Estimates from a network trained on simulations for real and hypothetical materials:

Within ML-r²SCAN+rVV10, Ba2Rh in C2/m is found to have a plasma frequency along the direction where it is lowest of 1.98 eV.
Within ML-r²SCAN, GePtAl in R32 is found to have a plasma frequency along the direction where it is lowest of 4.08 eV.